Machine-learning estimates, not calculations

When Ni(111) on Ta2O5(100) (B-type pentoxide structure) is calculated with ML-estimated r2SCAN+rVV10 (remark: this method failed a lab check: a work of adhesion's change between two substrates), the ideal work of separation (W_sep) is 1.22 J m⁻².
We ran ML-estimated r2SCAN+rVV10 on R-3m KLaO2(10-14) on P4/nmm WO3(001) and found that its separation work is 0.53 J m⁻².
When P63/mmc Ru(10-10) on R-3c Al2O3(11-23) is calculated with ML-estimated r2SCAN+rVV10 (remark: this method failed a lab check: work of separation), the separation work is 1.83 J m⁻².
We ran ML-estimated r2SCAN+rVV10 on a cubic Li2S(110)/cubic MgTe2(110) stack and found that its separation work is 0.54 J m⁻².